At the ML-r2SCAN and HSE06 level, CuCd2F6 [No. 136] shows an integrated intensity of the strongest infrared absorption band of 612 km/mol. At the ML-r2SCAN+U and HSE06 level, AgPtPdO4 [Imma] shows an integrated intensity of the strongest infrared absorption band of 876 km/mol. According to ML-DFT-r2SCAN, LiGaSeS [Cc] has an integrated intensity of the strongest infrared absorption band of 274 km/mol. At the ML-DFT-r2SCAN level, K3Tm3Hf2Te6O28 [No. 11] shows an integrated intensity of the strongest infrared absorption band of 2708 km/mol. At the ML-DFT-r2SCAN level, Ga7Al7BiAs13 [No. 146] shows an integrated intensity of the strongest infrared absorption band of 1511 km/mol. At the ML-DFT-r2SCAN level, BaMg2Si2GeO9 [No. 91] shows an integrated intensity of the strongest infrared absorption band of 1434 km/mol. At the ML-DFT-r2SCAN level, InGa3O6 [No. 8] shows an integrated intensity of the strongest infrared absorption band of 1020 km/mol. At the ML-DFT-r2SCAN level, BaBi3Te3IF4 [No. 156] shows an integrated intensity of the strongest infrared absorption band of 2051 km/mol. At the ML-DFT-r2SCAN level, BaNbO2N [No. 144] shows an integrated intensity of the strongest infrared absorption band of 1973 km/mol. At the ML-r2SCAN+rVV10 and r2SCAN level, TeSe3 [P3121] shows an integrated intensity of the strongest infrared absorption band of 114 km/mol. At the ML-DFT-r2SCAN level, Ag2BiAlTe4 [No. 31] shows an integrated intensity of the strongest infrared absorption band of 338 km/mol. According to ML-r2SCAN+U and HSE06, CrSi4O11 [No. 1] has an integrated intensity of the strongest infrared absorption band of 2734 km/mol. At the ML-DFT-r2SCAN level, K3PaSe4 [No. 65] shows an integrated intensity of the strongest infrared absorption band of 522 km/mol. At the ML-DFT-r2SCAN level, Rb3KCu2P2 [No. 6] shows an integrated intensity of the strongest infrared absorption band of 248 km/mol. According to ML-r2SCAN+rVV10 and r2SCAN, TbCuTeSe [No. 14] has an integrated intensity of the strongest infrared absorption band of 181 km/mol. At the ML-r2SCAN+rVV10 and r2SCAN level, Ca2OTe [No. 129] shows an integrated intensity of the strongest infrared absorption band of 1326 km/mol.